Te0.29Sb0.28Ge0.22S0.21 glass / ML-r²SCAN+rVV10 (remark: a learned potential made the glass) / modulus of elasticity 24.9 GPa